Learned estimates of DFT results for known or invented materials

compound  space group  case  functional  remark  result
Co2SbTe2  P63/mmc, #194  -  ML-r2SCAN+rVV10  -  predicted band gap 0.00 eV
Ra3AlSbTeS5  C2, #5  -  ML-r2SCAN+rVV10  -  compression modulus 33.3 GPa
interface of LaYO3 with LaLu0.25Sc0.75O3, coherently strained to (001)-oriented YInO3  -  -  an ML model of a dielectric-dependent hybrid with spin–orbit coupling  this method failed a lab check  electron barrier from LaYO3 into LaSc0.75Lu0.25O3 -0.59 eV
amorphous Cu49Al30Si14Ta7 oxide  -  -  ML-HSE06 hybrid DFT  a learned potential made the glass  predicted band gap including tail states 4.36 eV
SrFe2Ge2O8  P21/c, #14  Sn(Sr)  ML-r2SCAN with HSE06 band edges  further charges may be stable  charge-state transition level (0/-) referenced to the VBM 4.11 eV
Ru  Pm-3n, #223  dilute limit of Se doping  ML-r2SCAN meta-GGA  -  solution energy referenced to the solute's elemental chemical potential 1.56 eV
AgMg(110)/Bi2O3(010)  -  -  ML-r2SCAN+rVV10  this method failed a lab check  ideal work of separation (W_sep) 0.90 J m-2
Cu2MgSiTe4  I-42m, #121  V(Cu)  ML-HSE06 hybrid DFT  further charges may be stable  charge-state transition level (0/-) referenced to the VBM 0.06 eV
graphite/1L GaTe  -  -  ML-r2SCAN+rVV10  -  unrelaxed interfacial cleavage energy 0.26 J m-2
RaH2SiP4O14  P-1  (001) surface  ML-r2SCAN meta-GGA  -  specific surface energy 0.39 J m-2
amorphous Zr57Na23Ge14Ta6 oxide  -  -  ML-r2SCAN meta-GGA  a learned potential made the glass  static relative permittivity 17.0
Hg7ZnTe8  F-43m, #216  Zn(Hg), at the allowed chemical potentials that minimize its formation energy  ML-r2SCAN+rVV10 with HSE06 band edges  further charges may be stable  formation energy (EF = Eg/2) -0.02 eV
bilayer YSe2S  -  -  ML-r2SCAN+rVV10  this method failed a lab check  interfacial work of separation 0.380 J m-2
RbCu2VS4  Ama2, #40  Cd(Cu)  ML-r2SCAN with HSE06 band edges  further charges may be stable  charge-state transition level (+/0) referenced to the VBM 1.01 eV
Y3In4Co8Si4Bi2  Amm2, #38  -  ML-DFT (PBEsol)  -  compression modulus 106 GPa
amorphous 78.5SiO2–16.8BaO–4.7B2O3 (mol%)  -  -  ML-r2SCAN+rVV10  a learned potential made the glass  E-modulus 52.4 GPa
Gd2LuO2  I4/mmm  (001) surface  ML-r2SCAN+rVV10  -  electron work function 3.22 eV
CaAgIn3  P-3m1, #164  -  ML-r2SCAN meta-GGA  -  formation energy per atom -0.31 eV per atom
BaCdSnTe4(001) surface  Ama2, #40  -  ML-r2SCAN+rVV10  -  ionization potential (IP) 4.73 eV
Pt3SeS2  C2/c, #15  F(S), at the allowed chemical potentials that minimize its formation energy  ML-r2SCAN+rVV10 with HSE06 band edges  further charges may be stable  formation energy (EF = Eg/2) 1.45 eV
interface of Mg0.9375Zn0.0625S with MgSe0.0625S0.9375, coherently strained to (001)-oriented InAs  -  -  ML-HSE06 with spin–orbit coupling  this method failed a lab check  electron barrier from Zn0.0625Mg0.9375S into MgS0.9375Se0.0625 0.06 eV
amorphous 40.2Ga2O3–38.4Nb2O5–21.4TiO2 (mol%)  -  -  ML-r2SCAN meta-GGA  a learned potential made the glass  static relative permittivity 16.5
SrYCuS3  Pnma  neutral S vacancy, S-rich  ML-r2SCAN+rVV10  -  formation energy 4.10 eV
SnBiSe4  C2/m  -  ML-r2SCAN+rVV10  -  predicted band gap 0.00 eV